Estimated by a model fitted to DFT

Cmcm ZrSi2(010) on Pm-3m LaMg(100) by ML-estimated r²SCAN+rVV10 => work of separation 3.03 J/m²
Cmcm Fe3Al2Si4(010) on Fm-3m HfO2(110) by ML-estimated r²SCAN+rVV10 (remark: this method failed a lab check: work of separation) => work of separation 2.56 J/m²